Machine-learning estimates, not calculations

hafnium oxide (HfO2) in #29, iron–nickel defect pair (Fe_Hf–Ni_i) by estimated hybrid DFT (HSE06) (remark: shallow levels aren't counted) => E(4+/3+) - E_VBM 0.34 eV